Q: What does ML-r2SCAN meta-GGA give for Cr3AlB8 in P4bm?
A: The elastic constant (C12) is 123 GPa.

Q: What does ML-r²SCAN+U and HSE06 give for Mg4ZnSn2MoO12 in R3m?
A: The elastic constant (C12) is 110 GPa.